# Output of a DFT surrogate for materials that may not exist

With ML-r2SCAN meta-GGA, we obtain for largely disordered Pb3Ti on amorphous Al2O3 (remark: a learned potential made the glass) a work of separation with slabs frozen at the interface geometry of 0.7 J/m².
With ML-r2SCAN meta-GGA, we obtain for LaZn4 on top of In2AsP(001) an interface energy per unit area of -0.4 J/m².
Calculations on Ba5Al2S8 (Cmce) with ML-DD-RSH-CAM with spin-orbit coupling yield an estimated bandgap of 4.3 eV.
Calculations on the β-In0.25Ga1.75O3/β-Al0.75Ga1.25O3 heterojunction, (−201) orientation, at the in-plane lattice constant of β-AlIn0.5Ga0.5O3 with an ML model of a dielectric-dependent hybrid with spin–orbit coupling (remark: this method failed a lab check) yield a CBM of the second layer relative to the first layer of 0.5 eV.
Calculations on Ge on the P site in AsP5 (Cm) with ML-HSE06 hybrid DFT (remark: further charges may be stable) yield an ε(0/-1) − Ev of 0.0 eV.
Calculations on Sb3Cu2 (P4/mmm) with ML-r2SCAN, quasi-harmonic to first order yield an αV/3 at 300 K (r2SCAN) of 17 ppm/K.
Calculations on Cs2MoO4 (P-3m1) with ML-r2SCAN meta-GGA yield a r2SCAN electronic dielectric constant of 2.7.
Calculations on C12H12N4O8As2Cu2 (P21) with ML-r2SCAN+rVV10 yield an electron effective mass of 6 m_e.